According to ML-r²SCAN, one copper and one hafnium atom with their lattice sites swapped in Cu2 Hf1 [Cmcm] (charge: 0) has a formation energy of a close antisite pair of 1.89 eV.

At the ML-r2SCAN+rVV10 level, a P4/nmm Bi2OS2 (001)/Fm-3m Na2Se (111) stack (remark: this method failed a lab check) shows a work of separation of 0.34 J m-2.

According to ML-r2SCAN+rVV10 with HSE06 band edges, 1L-MoSi2N4 supported on Cu (110) (remark: this method failed a lab check) has an n-type Schottky barrier height of 0.00 eV.

According to ML-r2SCAN+rVV10, Au1 Cl6 Sb1 [P-1] has a predicted energy gap of 1.23 eV.

At the ML-r²SCAN level, Co2Fe7 [P21/m] shows a Drude plasma frequency of 6.16 eV.

At the ML-HSE06 + spin-orbit coupling level, the junction between Al0.125Ga0.875P and In0.3125Ga0.6875P on GaAs(001) (remark: this method failed a lab check) shows an electron barrier from Al0.125Ga0.875P into In0.3125Ga0.6875P of 0.25 eV.

At the ML-r²SCAN level, Mg3 Ti1 Y3 Zn2 [P-62m] shows a shear modulus of 29.5 GPa.

At the ML-r²SCAN level, Mg1 Ni3 Ru2 [C2/m] shows a bulk modulus of 195 GPa.

According to ML-HSE06 + spin-orbit coupling, the junction between In0.25Ga0.75As0.625P0.375 and In0.5Al0.5P on GaAs(110) (remark: this method failed a lab check) has a hole barrier from In0.25Ga0.75As0.625P0.375 into In0.5Al0.5P of 0.64 eV.

According to ML-r2SCAN+rVV10 with HSE06 band edges, the RuAl (110)/B-type pentoxide-structured Ta2O5 (111) interface has an n-type Schottky barrier height of 1.11 eV.

At the ML model of the study of a defect (r2SCAN+rVV10, against HSE06's band edges) level, the H interstitial (H(i)) in Cs1 Dy1 Te2 [P-1] (remark: further charges may be stable) shows a ΔHf of the defect at EF = E_VBM + Eg/2 in its most favorable growth limit of 1.75 eV.

At the ML-r²SCAN level, Ba1 Br2 Ca2 O6 Se2 [R-3m] shows an effective mass of electrons of 1.83 m0.

At the ML-r2SCAN+rVV10 with HSE06 band edges level, Pnma CuSbS2(001) on Cmcm DyCl3(010) (remark: 4f levels left out) shows a hole barrier from CuSbS2 into DyCl3 of 2.78 eV.

According to ML-r2SCAN with hybrid band edges, 4H-SiC with an a-Hf0.9B0.1O1.42N0.35 overlayer (remark: a learned potential made the glass; this method failed a lab check) has an electron barrier from 4H-SiC into Hf0.9B0.1O1.42N0.35 of 0.50 eV.

At the ML-r2SCAN+rVV10 level, amorphous Sb37As31Ga32 (remark: a learned potential made the glass) shows a formation energy of -0.05 eV per atom.

At the ML-r2SCAN+rVV10 level, amorphous Al74Si26 oxynitride with 21% N (remark: a learned potential made the glass) shows an E of 159 GPa.